Machine-learning estimates, not calculations

ML-r²SCAN+rVV10 predicts that zirconium ditelluride (0001) on a samarium(0001) substrate has a work of interfacial separation of 1.62 J/m2.

ML-r²SCAN+rVV10 predicts that LaMg3(111) on a zirconium digermanide (010) substrate has a work of interfacial separation of 2.6 J/m2.

ML-r²SCAN+rVV10 gives Im-3m Li(100) on Fm-3m Rh(111) a work of interfacial separation of 2.94 J/m2.

ML-r²SCAN+rVV10 predicts that germanium selenide (100) on an indium nitride (10-10) substrate has a work of interfacial separation of 1.27 J/m2.

ML-r²SCAN+rVV10 predicts that niobium digermanide (10-10) on an YPt3(100) substrate has a work of interfacial separation of 3.85 J/m2.

ML-r²SCAN+rVV10 gives P63/mmc Cd(0001) on Fd-3m LaRh2(110) a work of interfacial separation of 2.31 J/m2.

ML-r²SCAN+rVV10 gives P42/mnm ZnF2(100) on Fm-3m PbS(100) a work of interfacial separation of 0.39 J/m2.

ML-r²SCAN+rVV10 gives Pm-3m SrHg(100) on I-42d CdSnAs2(100) (remark: this method failed a lab check: work of separation) a work of interfacial separation of 1.5 J/m2.